Approximate values: calculated results with some random noise added.

Density functional theory with approximate HSE06 puts the binding energy (positive if they attract) (Fermi level at the valence band's top) for Zn on Si's site next to interstitial Co in diamond cubic Si (Fd-3m) at about 0.78 eV.
For Be on C's site next to a vacancy of C in C (Fd-3m) (remark: Be_C–v_C(-3) may not be converged), the binding energy (positive if they attract) (Be_C(-2) + v_C(-1) → Be_C–v_C(-3)) at the approximate r2SCAN level of theory is about 1.1 eV.
For the Sn_In-Be_In complex in zinc-blende indium(III) phosphide (F-43m), the approximate HSE06 binding energy (positive if they attract) (Be_In(-1) + Sn_In(+1) → Be_In–Sn_In(0)) is about 0.35 eV.
The approximate HSE06 data give the binding energy (positive if they attract) (Fermi level at the valence band's top) for the H_i-Bi_Ge complex in alpha-germanium as -0.06 eV.
Q: What is the approximate PBE0 binding energy (positive if they attract) (C_O(+4) + C_O(+4) → C_O–C_O(+8)) for the C_O-C_O complex in c-indium(III) oxide (remark: C_O–C_O(+8) is lower with its parts further apart; C_O–C_O(+8) may not be converged; the host may rearrange around C_O(+4); a level of C_O–C_O may be missing)? A: -4.07 eV.
As for Si on Y's site next to a vacancy of Y in cubic Y2O3 (Ia-3) (remark: the host may rearrange around Si_Y–v_Y(+1)), the binding energy (positive if they attract) (Si_Y(+1) + v_Y(0) → Si_Y–v_Y(+1)) with approximate PBE0 comes out at about 1.36 eV.
We consider the O_N-C_B complex in c-boron nitride, for which the approximate HSE06 binding energy (positive if they attract) (C_B(-1) + O_N(+1) → C_B–O_N(0)) is about 2.75 eV.
The approximate HSE06 functional places the binding energy (positive if they attract) (C_O(+1) + Y_Hf(-1) → C_O–Y_Hf(0)) for the Y_Hf-C_O complex in hafnia (Pca21) at 0.48 eV.
Within the approximate r2SCAN approximation, the binding energy (positive if they attract) (C_O(+4) + C_O(+4) → C_O–C_O(+8)) for C on O's site next to C on O's site in monoclinic HfO2 (P21/c) (remark: C_O–C_O(+8) may not be converged; the host may rearrange around C_O–C_O(+8); a level of C_O–C_O may be missing) takes the value -2.28 eV.
[approximate HSE06] The binding energy (positive if they attract) (Al_Si(-1) + B_C(-1) → Al_Si–B_C(-2)) for Al on Si's site next to B on C's site in 3C-SiC (F-43m) is -1.1 eV.
The approximate PBE0 result for the binding energy (positive if they attract) (Ge_Si(0) + F_i(+1) → Ge_Si–F_i(+1)) of the F_i-Ge_Si complex in quartz (silicon dioxide) (P3221) (remark: Ge_Si–F_i(+1) can rearrange into a lower defect; Ge_Si–F_i can rearrange into a lower defect; F_i(+1) can rearrange into a lower defect; F_i can rearrange into a lower defect) is about -0.04 eV.
